formula	symmetry	system	functional	remark	result
ScAu2Sb	I4/mmm	-	ML-DFT (r2SCAN)	-	Pugh's ratio B/G 4.69
BaCaSn2	P21/m, no. 11	-	ML-DFT (r2SCAN)	-	ρλ 57.5 ×10⁻¹⁶ Ω m²
GeS2	Fd-3m, no. 227	(100) surface, from the bulk band edges	ML-hybrid DFT (HSE06)	-	electron affinity (EA) 5.25 eV
InCo2SeF11	R-3	-	ML-r2SCAN+U	-	phonon free energy at 1000 K -291 meV per atom
TiN	P-6m2, no. 187	-	ML-DFT (r2SCAN)	-	interband ε2 at 1.5 eV 18.8
OsO2 contact to AlP (001)	-	-	ML-r2SCAN with HSE06 band edges	this method failed a lab check	hole barrier height 1.18 eV
CsAuBr4	Fddd, no. 70	-	ML-r2SCAN+rVV10	-	elastic constant C13 9 GPa
ZnYCrO4	Imma, no. 74	-	ML-r2SCAN+U	-	ΘD from the first moment of the phonon DOS 671 K
Cu6InZn	P-6m2, no. 187	-	ML-DFT (r2SCAN)	-	ωp,max 8.49 eV
Zr2OsPd	Amm2, no. 38	-	ML-DFT (r2SCAN)	-	lowest free-carrier plasma energy 3.44 eV
Sc2YZn9	R-3m	-	ML-DFT (r2SCAN)	-	atomic volume 16.6 Å3/atom
VSnAsPd4	I4mm, no. 107	-	ML-DFT (r2SCAN)	-	interband ε2 at 3 eV 13.0